Q: What does an ML model of a dielectric-dependent hybrid+SOC give for the La0.5Bi0.5Al0.25Sc0.75O3–NaSbO3 heterointerface, (001) orientation, at the in-plane lattice constant of LSAT (remark: this method failed a lab check)?
A: The electron barrier from the first layer into the second is -1.79 eV.

Q: What does an ML model of a dielectric-dependent hybrid+SOC give for the KTaO3–LaAlxLu1−xO3 (x = 0.25) heterointerface, (001) orientation, at the in-plane lattice constant of SrZrO3 (remark: this method failed a lab check)?
A: The electron barrier from the first layer into the second is 3.07 eV.

Q: What does an ML model of a dielectric-dependent hybrid+SOC give for the NaTaO3–PbHfO3 heterointerface, (001) orientation, at the in-plane lattice constant of YScO3 (remark: this method failed a lab check)?
A: The electron barrier from the first layer into the second is -0.09 eV.

Q: What does an ML model of a dielectric-dependent hybrid+SOC give for the β-(AlxGa1−x)2O3 (x = 0.75)–β-AlGaO3 heterointerface, (−201) orientation, at the in-plane lattice constant of β-AlIn0.25Ga0.75O3 (remark: this method failed a lab check)?
A: The electron barrier from the first layer into the second is -0.37 eV.

Q: What does an ML model of a dielectric-dependent hybrid+SOC give for SrHfO3/KNbO3 on BiInO3(001) (remark: this method failed a lab check)?
A: The electron barrier from the first layer into the second is -3.06 eV.

Q: What does an ML model of a dielectric-dependent hybrid+SOC give for the β-(InxGa1−x)2O3 (x = 0.125)–β-Al0.25In0.25Ga1.5O3 heterointerface, (−201) orientation, at the in-plane lattice constant of β-Ga2O3 (remark: this method failed a lab check)?
A: The electron barrier from the first layer into the second is 0.15 eV.

Q: What does an ML model of a dielectric-dependent hybrid+SOC give for the KTaO3–SrSnO3 heterointerface, (001) orientation, at the in-plane lattice constant of Ba0.5Pb0.5TiO3 (remark: this method failed a lab check)?
A: The electron barrier from the first layer into the second is 0.32 eV.

Q: What does an ML model of a dielectric-dependent hybrid+SOC give for the KNbxSb1−xO3 (x = 0.5)–NaTaxSb1−xO3 (x = 0.25) heterointerface, (001) orientation, at the in-plane lattice constant of SrHf0.5Ge0.5O3 (remark: this method failed a lab check)?
A: The electron barrier from the first layer into the second is -0.87 eV.

Q: What does an ML model of a dielectric-dependent hybrid+SOC give for the β-Al0.5In0.25Ga1.25O3–β-AlInxGa1−xO3 (x = 0.25) heterointerface, (−201) orientation, at the in-plane lattice constant of β-Al1.25In0.25Ga0.5O3 (remark: this method failed a lab check)?
A: The electron barrier from the first layer into the second is 0.37 eV.

Task: estimate the ML model of a dielectric-dependent hybrid+SOC result for the LaInO3–KTaxNb1−xO3 (x = 0.75) heterointerface, (001) orientation, at the in-plane lattice constant of La0.5Y0.5ScO3 (remark: this method failed a lab check).
Answer: electron barrier from the first layer into the second -1.70 eV

Task: estimate the ML model of a dielectric-dependent hybrid+SOC result for the PbZrO3–KTaO3 heterointerface, (001) orientation, at the in-plane lattice constant of SrZr0.25Sn0.75O3 (remark: this method failed a lab check).
Answer: electron barrier from the first layer into the second -0.62 eV

Task: estimate the ML model of a dielectric-dependent hybrid+SOC result for β-Al1.25In0.25Ga0.5O3/β-Al1.5Ga0.5O3 on β-Al1.25In0.5Ga0.25O3(001) (remark: this method failed a lab check).
Answer: electron barrier from the first layer into the second 0.59 eV